{"formula": "CaLu2Cr2O7", "sg": "I4/mmm", "xc": "ML-r2SCAN+U", "sound velocity vT (shear mode) [km/s]": 3.7}
{"formula": "SrCa7Zr4Ti4As16", "sg": "Immm", "xc": "ML-DFT (r2SCAN)", "sound velocity vT (shear mode) [km/s]": 3.0}
{"formula": "monoclinic SbLa6S12", "sg": "C2/m", "xc": "ML-DFT (r2SCAN)", "sound velocity vT (shear mode) [km/s]": 2.3}
{"formula": "monoclinic iron cobalt nickel oxide FeCo6Ni4O11", "sg": "P21", "xc": "ML-r2SCAN+U", "sound velocity vT (shear mode) [km/s]": 3.4}
{"formula": "Ca3PdSi3Ge2", "sg": "P-62m", "xc": "ML-DFT (r2SCAN)", "sound velocity vT (shear mode) [km/s]": 3.1}
{"formula": "tetragonal hafnium iron zinc silicide HfFeZnSi2", "sg": "I-4m2", "xc": "ML-DFT (r2SCAN)", "sound velocity vT (shear mode) [km/s]": 3.1}
{"formula": "hexagonal titanium molybdenum arsenide Ti2MoAs5", "sg": "P-6m2", "xc": "ML-DFT (r2SCAN)", "sound velocity vT (shear mode) [km/s]": 3.3}
{"formula": "SrZr2Pd10Pt5Au6", "sg": "P3m1", "xc": "ML-DFT (r2SCAN)", "sound velocity vT (shear mode) [km/s]": 1.8}